Estimates for ideal, clean interfaces

Crystal & Functional & Remark & Result \\
\hline
P42/mnm SnO2(100) on Fm-3m RbCl(100) & ML-predicted r2SCAN+rVV10 & - & work of interfacial separation 0.42 J m-2 \\
Fd-3m LaNi2(100) on Ibam Na3AgO2(001) & ML-predicted r2SCAN+rVV10 & this method failed a lab check: work of separation & work of interfacial separation 1.66 J m-2 \\
film of HfS2(0001) (P-3m1) on Cs2PtCl6(111) (Fm-3m) & ML-predicted r2SCAN+rVV10 & - & work of interfacial separation 0.22 J m-2 \\
film of TiO2(110) (P42/mnm) on Ta2O5(100) (C2/c) & ML-predicted r2SCAN+rVV10 & - & work of interfacial separation 0.99 J m-2 \\
film of TbTe(100) (Fm-3m) on WSi2(001) (I4/mmm) & ML-predicted r2SCAN+rVV10 & - & work of interfacial separation 1.56 J m-2 \\
Co(0001) coating on MoB2(01−12) & ML-predicted r2SCAN+rVV10 & this method has passed no lab check, and failed one on pairs that react & work of separation (WoS) 3.74 J m-2 \\
film of MoTe2(001) (P21/m) on BaCl2(100) (Pnma) & ML-predicted r2SCAN+rVV10 & this method failed a lab check: work of separation & work of interfacial separation 0.21 J m-2 \\
I4/mcm Fe2B(101) on P63/mmc Re(10-11) & ML-predicted r2SCAN+rVV10 & - & work of interfacial separation 5.09 J m-2 \\
Ca(001) on TaSi2(10−11) (C40 structure) & ML-predicted r2SCAN+rVV10 & this method has passed no lab check, and failed one on pairs that react & work of separation (WoS) 2.05 J m-2 \\
film of BaO2(001) (I4/mmm) on AlNbO4(20-1) (C2/m) & ML-predicted r2SCAN+rVV10 & - & work of interfacial separation 0.45 J m-2 \\
film of TiSi2(010) (Fddd) on PrOI(001) (P4/nmm) & ML-predicted r2SCAN+rVV10 & this method failed a lab check: work of separation & work of interfacial separation 0.31 J m-2 \\
P4/mbm V3B2(100) on F-43m LiZnP(110) & ML-predicted r2SCAN+rVV10 & this method failed a lab check: work of separation & work of interfacial separation 2.73 J m-2 \\
film of Ti2GaN(0001) (P63/mmc) on KCl(110) (Fm-3m) & ML-predicted r2SCAN+rVV10 & this method failed a lab check: work of separation & work of interfacial separation 0.56 J m-2 \\
film of Ti5Te4(110) (I4/m) on Rb2PtS2(001) (Immm) & ML-predicted r2SCAN+rVV10 & this method failed a lab check: work of separation & work of interfacial separation 0.36 J m-2 \\
I4/mmm ZrAl3(001) on R-3m B6P(10-11) & ML-predicted r2SCAN+rVV10 & this method failed a lab check: work of separation & work of interfacial separation 2.74 J m-2 \\
film of Zn2SnO4(010) (Imma) [spinel (110)] on BaBiO3(10-1) (C2/m) & ML-predicted r2SCAN+rVV10 & - & work of interfacial separation 1.63 J m-2 \\
film of TiTe2(0001) (P-3m1) on Ni2Si(001) (Pnma) & ML-predicted r2SCAN+rVV10 & - & work of interfacial separation 1.17 J m-2 \\
film of FeSn(0001) (P6/mmm) on PtSn2(110) (Fm-3m) & ML-predicted r2SCAN+rVV10 & - & work of interfacial separation 2.14 J m-2 \\
film of Hf(10-11) (P63/mmc) on BaTiO3(11-20) (R3m) & ML-predicted r2SCAN+rVV10 & this method failed a lab check: work of separation & work of interfacial separation 2.72 J m-2 \\
P63/mmc Ru2B3(10-12) on Pm-3m PbTiO3(100) & ML-predicted r2SCAN+rVV10 & this method failed a lab check: work of separation & work of interfacial separation 2.44 J m-2 \\
P4/mmm TiAlN2(001) [rock salt (100)] on C2/m TiO(20-1) & ML-predicted r2SCAN+rVV10 & - & work of interfacial separation 3.92 J m-2 \\
Pnma NiGe(001) on Pm-3m TbHg(100) & ML-predicted r2SCAN+rVV10 & - & work of interfacial separation 3.1 J m-2 \\
P6/mmm YSi2(11-20) on Pm-3m FeCo(110) & ML-predicted r2SCAN+rVV10 & - & work of interfacial separation 3.18 J m-2 \\
film of Nb5Te4(100) (I4/m) on Nb3Te4(10-10) (P63/m) & ML-predicted r2SCAN+rVV10 & - & work of interfacial separation 1.13 J m-2 \\